Surrogate-model predictions

Within estimated r2SCAN, Mn atom at an interstitial site carrying total charge 0 in SiC [F-43m] (3C) is found to have a long-range migration barrier of 2.44 eV. The -1 state of Br_Si bound to a nearest-neighbour Si vacancy in Si (diamond-cubic) was studied in ML-predicted HSE06, where its migration barrier equals 1.69 eV. Vacancy-mediated Se_W (V_W partner) in W [Im-3m] (bcc) was studied in ML-r2SCAN, where its migration energy equals 2.16 eV. Interstitial Pd atoms [0] in BAs (zinc-blende) was studied in surrogate HSE06, where its diffusion barrier equals 1.07 eV. Within ML-HSE06, vacancy-mediated P_O (V_O partner) in the +1 charge state in Al2O3 [R-3c] (corundum) is found to have a migration enthalpy of 2.68 eV. The interstitial Lu atom, q = +3 in β-Ga2O3 was studied in estimated r2SCAN, where its rate-limiting migration barrier equals 1.24 eV. Au on interstitial sites carrying total charge +1 in ZnTe (zinc-blende) was studied in surrogate r2SCAN, where its migration barrier equals 0.38 eV. Within surrogate r2SCAN, Li migration by the vacancy mechanism in CoSi2 [Fm-3m] (fluorite-type, on Si's site, paired with a vacancy of Si) is found to have a diffusion barrier of 1.53 eV. Ga atom at an interstitial site in charge state 0 in germanium was studied in estimated r2SCAN, where its kinetic barrier to long-range diffusion equals 0.82 eV.